Values estimated by a neural network for real and hypothetical materials

We ran ML-r2SCAN+rVV10 on Hf(0001) on Bi2O3(010) (bismite structure) (remark: this method failed a lab check) and found that its work of separation is 3.83 J/m². We ran ML-r2SCAN+rVV10 on CoAl(110) on V-ended V3Si(001) (A15 structure) (remark: this method failed a lab check) and found that its work of separation is 4.00 J/m². When Na(110) deposited on ZrC(110) is calculated with ML-r2SCAN+rVV10 (remark: this method failed a lab check), the work of separation is 1.54 J/m². When In(101) on Y2Si2O7(110) (thortveitite structure) is calculated with ML-r2SCAN+rVV10 (remark: this method failed a lab check), the work of separation is 0.55 J/m². When Bi(0001) deposited on YF$_{3}$(010) is calculated with ML-r2SCAN+rVV10 (remark: this method failed a lab check), the work of separation is 0.21 J/m². When TiN(001) deposited on LaPO$_{4}$(010) is calculated with ML-r2SCAN+rVV10 (remark: this method failed a lab check), the work of separation is 0.66 J/m². When Cr(110) deposited on MoO$_{3}$(100) is calculated with ML-r2SCAN+rVV10 (remark: this method failed a lab check), the work of separation is 2.65 J/m². When Ir(111) deposited on La-terminated La$_{2}$SiO$_{5}$(010) is calculated with ML-r2SCAN+rVV10 (remark: this method failed a lab check), the work of separation is 1.10 J/m². We ran ML-r2SCAN+rVV10 on Rh(111) deposited on CaF$_{2}$(110) (remark: this method failed a lab check) and found that its work of separation is 0.62 J/m². We ran ML-r2SCAN+rVV10 on Pb(111) deposited on ε-TaN-type TaN(10−11) (remark: this method failed a lab check) and found that its work of separation is 1.48 J/m². When Mo(110) deposited on B-terminated W$_{2}$B(001) is calculated with ML-r2SCAN+rVV10 (remark: this method failed a lab check), the work of separation is 5.43 J/m². We ran ML-r2SCAN+rVV10 on NiAl(110) on B-ended HfB2(0001) (aluminium diboride structure) (remark: this method failed a lab check) and found that its work of separation is 4.06 J/m². We ran ML-r2SCAN+rVV10 on CuAu(101) deposited on Al-terminated Ti$_{2}$AlN(0001) (remark: this method failed a lab check) and found that its work of separation is 3.07 J/m². When Na(110) deposited on BaO(110) is calculated with ML-r2SCAN+rVV10 (remark: this method failed a lab check), the work of separation is 0.71 J/m². We ran ML-r2SCAN+rVV10 on In(101) on TiO2-ended BaTiO3(001) (cubic perovskite structure) (remark: this method failed a lab check) and found that its work of separation is 0.84 J/m². We ran ML-r2SCAN+rVV10 on Ir(111) deposited on IrO$_{2}$(101) (remark: this method failed a lab check) and found that its work of separation is 2.76 J/m².